# Properties predicted by machine learning for real and hypothetical materials (not simulated directly)

With ML-DFT (r2SCAN), we obtain for Ag5Ge8Pd5Pt2 (P4/mmm) a ΔEf of -0.18 eV per atom.